Values estimated by a neural network for real and hypothetical materials (not first-principles results):

formula, space group, case, functional, remark, result
Tl(H2S)(SH), No. 2, -, ML-r2SCAN+rVV10, -, ΔEf -0.22 eV per atom
Cu2MgSiSe2S2, No. 42, "substitutional Bi impurity at the Mg site, defect formation energy minimized over growth conditions", ML-r2SCAN with HSE06 band edges, further charges may be stable, defect formation energy at mid-gap 1.25 eV
ScSnS3, P3112, (11-21) surface, ML-r2SCAN meta-GGA, -, E_vac − E_VBM 5.69 eV
CaY2Sc3O9, No. 62, -, ML-r2SCAN+U, -, ΔEf -3.66 eV per atom
MnNb3S6, No. 6, -, ML-r2SCAN+rVV10, -, bulk modulus B0 71 GPa
BaPbBi2O6, P3m1, -, ML-r2SCANh, without LO-TO splitting, highest Γ-point phonon frequency 586 cm⁻¹
cubic Na2S (111)/rhombohedral KErS2 (0001) interface, -, -, ML-r2SCAN+rVV10 with HSE06 band edges, 4f levels left out, valence band lineup (Na2S measured from KErS2) -0.02 eV
Sr2ZrBeMoO7, No. 15, -, ML-HSE06 hybrid DFT, -, estimated bandgap energy 1.30 eV
Ir (001) coating on YPO4 (100) (zircon structure), -, -, ML-r2SCAN+rVV10 with HSE06 band edges, -, φBn 4.26 eV
Sc2PdIn8, No. 123, -, ML-r2SCAN meta-GGA, -, ΔEf -0.41 eV per atom
Sr5Ga6O14, No. 14, substitutional I impurity at the Sr site, ML-HSE06 hybrid DFT, further charges may be stable, (0/-1) acceptor level above the valence band 2.56 eV
C14H12N2O4SZn, P-1, -, ML-r2SCAN+rVV10, -, mh 8.2 m0
CoP2O7, No. 2, -, ML-r2SCAN+U, -, estimated bandgap energy 0.72 eV
OsRe on amorphous ZrO2, -, -, ML-r2SCAN meta-GGA, a learned potential made the glass; this method failed a lab check, eWF 4.39 eV
Li solute in hcp Co at 500 K, -, -, ML-r2SCAN meta-GGA, -, Gibbs energy of GB segregation -0.21 eV
Sr7Al6PdPt8, Cm, -, ML-r2SCAN meta-GGA, -, estimated bandgap energy 0.00 eV
single-layer α-In2Se3 (tetrahedral In down) on a NbSe2 electrode, -, -, ML-r2SCAN+rVV10, -, unrelaxed interfacial cleavage energy 0.24 J m⁻²
FeSb4, No. 12, -, ML-HSE06 hybrid DFT, -, estimated bandgap energy 0.00 eV
TiCo5SiB2, No. 191, -, ML-r2SCAN meta-GGA, -, estimated bandgap energy 0.00 eV
interface of Ga0.8125In0.1875P with AlP0.8125As0.1875 (substrate: GaAs(001)), -, -, ML-HSE06 + SOC, this method failed a lab check, valence band lineup (In0.1875Ga0.8125P measured from AlAs0.1875P0.8125) 0.46 eV
SrHCl, No. 129, -, ML-r2SCAN meta-GGA, -, ΔEf -1.83 eV per atom
RbPd2Te3, No. 166, -, ML-r2SCAN+rVV10, without LO-TO splitting, highest Γ-point phonon frequency 205 cm⁻¹
amorphous Ti81Zr19 oxide, -, -, ML-r2SCAN+rVV10, a learned potential made the glass, formation energy per atom -3.37 eV per atom
OsIrSiP7, No. 4, -, ML-r2SCAN meta-GGA, -, r2SCAN-calculated ε_inf 15.1
Ir(111) on NaTaO3(010) (orthorhombic perovskite structure), -, -, ML-r2SCAN+rVV10 with HSE06 band edges, -, φBn 0.99 eV
Zn2TeO5, No. 15, -, ML-r2SCAN meta-GGA, -, "average LTC at 300 K excluding isotope scattering, from r2SCAN Boltzmann transport calculations 3.15 W/m-K"
Cs2KGa9, I-4m2, -, ML-HSE06 hybrid DFT, -, electronic part of the relative permittivity (εel) 23.6
Li2CdSnSe2S2, No. 5, "Li-site vacancy, defect formation energy minimized over growth conditions", ML-r2SCAN with HSE06 band edges, further charges may be stable, defect formation energy at mid-gap 0.88 eV
LiCr(TeO3)2, No. 4, -, ML-r2SCAN+U and HSE06, -, ε(0) 9.9
a-Ga12Ge6As30S52 (at.%), -, -, ML-r2SCAN+D3, a learned potential made the glass, formation energy per atom -0.24 eV per atom
interface of β-In0.25Al0.75GaO3 with β-In0.5Al0.5GaO3 (substrate: β-In2O3(−201)), -, -, an ML model of a dielectric-dependent hybrid + SOC, this method failed a lab check, conduction band lineup (β-Al0.5In0.5GaO3 measured from β-Al0.75In0.25GaO3) -0.23 eV
HgCd3Se8, No. 148, "cadmium–mercury anti-site defect pair, charge: 0", ML-r2SCAN+rVV10, -, energy cost of swapping two nearby atoms 0.01 eV